Machine-learning estimates, not calculations

Q: What does ML-HSE06 give for tellurium on the oxygen site paired with magnesium on the hafnium site in hafnia in Pca2_1, no. 29?
A: The pairing energy (Mg_Hf′′ + Te_O^× → (Mg_Hf–Te_O)′′, positive if bound) is 0.79 eV.